Neural-network predictions (not first-principles results).

With ML-r2SCAN with HSE06's shift, we obtain for melt-quenched amorphous SiPBOx (Si:P:B = 58:25:17) (remark: a learned potential made the glass; this method failed a lab check) an estimated Tauc gap of 7.83 eV. Calculations on melt-quenched amorphous BaTiOx (Ba:Ti = 64:36) with ML-r2SCAN with HSE06's shift (remark: a learned potential made the glass; this method failed a lab check) yield an estimated Tauc gap of 4.68 eV. With ML-r2SCAN with HSE06's shift, we obtain for amorphous Nb38Ti24W21Ge17 oxide (remark: a learned potential made the glass; this method failed a lab check) an estimated Tauc gap of 4.12 eV. Calculations on melt-quenched amorphous Ge–As–Se–S (19 at.% Ge, 12 at.% As, 34 at.% Se and 35 at.% S) with ML-r2SCAN with HSE06's shift (remark: a learned potential made the glass; this method failed a lab check) yield an estimated Tauc gap of 2.01 eV. With ML-r2SCAN with HSE06's shift, we obtain for amorphous Sb31B19Si15S35 (remark: a learned potential made the glass; this method failed a lab check) an estimated Tauc gap of 1.00 eV. With ML-r2SCAN with HSE06's shift, we obtain for amorphous Ti51Zr42P7 oxide (remark: a learned potential made the glass; this method failed a lab check) an estimated Tauc gap of 4.22 eV. Calculations on melt-quenched amorphous LaHfOx (La:Hf = 63:37) with ML-r2SCAN with HSE06's shift (remark: a learned potential made the glass; this method failed a lab check) yield an estimated Tauc gap of 5.29 eV. With ML-r2SCAN with HSE06's shift, we obtain for melt-quenched amorphous TaBaMgOx (Ta:Ba:Mg = 48:43:9) (remark: a learned potential made the glass; this method failed a lab check) an estimated Tauc gap of 5.25 eV. Calculations on amorphous Ge2Se54Te44 with ML-r2SCAN with HSE06's shift (remark: a learned potential made the glass; this method failed a lab check) yield an estimated Tauc gap of 0.76 eV. Calculations on melt-quenched amorphous ZrScOx (Zr:Sc = 53:47) with ML-r2SCAN with HSE06's shift (remark: a learned potential made the glass; this method failed a lab check) yield an estimated Tauc gap of 5.18 eV. With ML-r2SCAN with HSE06's shift, we obtain for amorphous Sn46Se36Zn18 oxide (remark: a learned potential made the glass; this method failed a lab check) an estimated Tauc gap of 3.07 eV. With ML-r2SCAN with HSE06's shift, we obtain for melt-quenched amorphous TeZrYOx (Te:Zr:Y = 46:36:18) (remark: a learned potential made the glass; this method failed a lab check) an estimated Tauc gap of 3.90 eV. With ML-r2SCAN with HSE06's shift, we obtain for amorphous Ge25Ag7In38Te30 (remark: a learned potential made the glass; this method failed a lab check) an estimated Tauc gap of 0.27 eV. Calculations on amorphous Al81Si13Y6 oxide with ML-r2SCAN with HSE06's shift (remark: a learned potential made the glass; this method failed a lab check) yield an estimated Tauc gap of 5.92 eV. With ML-r2SCAN with HSE06's shift, we obtain for melt-quenched amorphous Sn–Ge–Se (41 at.% Sn, 34 at.% Ge and 25 at.% Se) (remark: a learned potential made the glass; this method failed a lab check) an estimated Tauc gap of 0.27 eV. Calculations on melt-quenched amorphous As–Te–Se (37 at.% As, 41 at.% Te and 22 at.% Se) with ML-r2SCAN with HSE06's shift (remark: a learned potential made the glass; this method failed a lab check) yield an estimated Tauc gap of 0.87 eV.